Values estimated by a neural network (not first-principles results):

osmium (0001) on YLF (112) was studied in ML-r2SCAN+rVV10 (remark: this method failed a lab check), where its separation work equals 0.59 J/m².
Au₂CdSr (P4/nmm) was studied in ML-DFT (r2SCAN), where its predicted energy gap equals 0.00 eV.
amorphous B₆₆La₃₄ was studied in ML-DFT (r2SCAN) (remark: a learned potential made the glass; the modulus is about 15% above a fully relaxed glass's), where its Young's modulus (Y) equals 72 GPa.
Within ML-r2SCAN+rVV10 with HSE06 band edges, lead polonide (100) (Fm3̄m) contacted by TiW (100) (Fd3̄m) [bcc (100)] (remark: this method failed a lab check) is found to have an n-type Schottky barrier height of -0.20 eV.
Within ML-DFT (PBEsol), the (111) surface of Al₂LaGe₂ (P4/mmm) is found to have an E_vac − EF of 3.93 eV.
Within ML-DFT (r2SCAN), TiCoBiSrO₆ (P4mm) is found to have an effective mass (holes) of 1.42 m0.
Within ML-DFT (r2SCAN), the (100) surface of La12IrSn4 (Im-3m) is found to have a γ_surf of 0.79 J/m².
Within ML-DFT (r2SCAN), Al₂Rb₂Sb₂O₇ (P3̄m1) is found to have a high-frequency dielectric constant of 2.96.
the In₀.₁₈₇₅Ga₀.₈₁₂₅As₀.₉₃₇₅P₀.₀₆₂₅/Ga₀.₅In₀.₅As heterojunction grown on In₀.₆₂₅Al₀.₃₇₅As(001) was studied in ML-HSE06 + SOC (remark: this method failed a lab check), where its VBO (first layer relative to the second layer) equals 0.11 eV.
Within ML-hybrid DFT (HSE06), Cu₂ZnAs₂ (P3̄m1) is found to have a predicted energy gap of 0.00 eV.
amorphous W₄₂Si₃₇H₁₂Co₉ (mass density 2.983 g cm⁻³) was studied in ML-r2SCAN+rVV10 (remark: a learned potential made the glass), where its Young's modulus (Y) equals 294 GPa.
amorphous SiO₂-HfO₂-Bi₂O₃ (molar ratio 63.8:28.1:8.1) was studied in ML-r2SCAN+rVV10 (remark: a learned potential made the glass), where its ΔE_form equals -2.95 eV atom⁻¹.